Values estimated by a neural network (not calculations):

formula, symmetry, case, theory, remark, transition level above valence band (+1/0) [eV]
Ag3PSe4, "Pmn21, No. 31", substitutional fluorine on the selenium site, ML-DD-RSH-CAM, further charges may be stable, 1.4
KSb, "P21/c, No. 14", substitutional selenium on the antimony site, ML-r2SCAN+rVV10 with HSE06 band edges, further charges may be stable, 0.5
ordered Cs0.5Rb0.5Se, "P-62m, No. 189", substitutional bromine on the selenium site, ML-r2SCAN with HSE06 band edges, further charges may be stable, 0.5
Ag3NbS4, P-43m, interstitial H, ML-hybrid DFT (HSE06), further charges may be stable, 1.3
RbTiTe2, C2/c, Te on Rb's site, ML-hybrid DFT (HSE06), further charges may be stable, 0.6
AgHfO5P, "C2/c, No. 15", silver monovacancy, ML-hybrid DFT (HSE06), further charges may be stable, 0.3
TaInF6, "R-3, No. 148", fluorine self-interstitial, ML-r2SCAN with HSE06 band edges, further charges may be stable, 0.9
WSc6O12, "R-3, No. 148", hydrogen interstitial, ML-DD-RSH-CAM, further charges may be stable, 4.4
RbAl4Cd2CuTe9, P-1, interstitial Al, ML-r2SCAN+rVV10 with HSE06 band edges, further charges may be stable, 1.8
KNaO, I4/mmm, F on O's site, ML-hybrid DFT (HSE06), further charges may be stable, 3.5
VCuK2Se2S2, "Fdd2, No. 43", substitutional fluorine on the sulfur site, ML-hybrid DFT (HSE06), further charges may be stable, 0.6
MoSmO4Br, "C2/m, No. 12", substitutional selenium on the bromine site, ML-r2SCAN with HSE06 band edges, further charges may be stable; 4f levels left out, 1.5
IrTe6Br3, "R-3c, No. 167", substitutional silver on the bromine site, ML-hybrid DFT (HSE06), further charges may be stable, 0.5
GeSiS4, I-4, Se on S's site, ML-hybrid DFT (HSE06), further charges may be stable, 0.3
HfMgLi2O4, "I-42m, No. 121", lithium monovacancy, ML-DD-RSH-CAM, further charges may be stable, 1.4
MnGeAs2, I-42d, As vacancy, ML-hybrid DFT (HSE06), further charges may be stable, 0.3
ScAgCaO3, "P21/m, No. 11", calcium antisite on the silver site, ML-hybrid DFT (HSE06), further charges may be stable, 3.0
NbNa3O4, "I-43m, No. 217", oxygen monovacancy, ML-hybrid DFT (HSE06), further charges may be stable, 4.1
ordered Mg0.5Cd0.5SnAs2, "I-4, No. 82", substitutional yttrium on the cadmium site, ML-DD-RSH-CAM, further charges may be stable, 0.9
K2TeO3, "P-3, No. 147", lithium interstitial, ML-r2SCAN with HSE06 band edges, further charges may be stable, 3.6
PdSiS3, "C2/m, No. 12", substitutional fluorine on the sulfur site, ML-r2SCAN+rVV10 with HSE06 band edges, further charges may be stable, 1.6
Mg2Hf2O7, Fd-3m, Mg vacancy, ML-r2SCAN with HSE06 band edges, further charges may be stable, 0.8
Mg3Te2Se, "Cc, No. 9", substitutional indium on the magnesium site, ML-hybrid DFT (HSE06), further charges may be stable, 2.5
HgS, "F-43m, No. 216", substitutional germanium on the mercury site, ML-hybrid DFT (HSE06), further charges may be stable, 0.4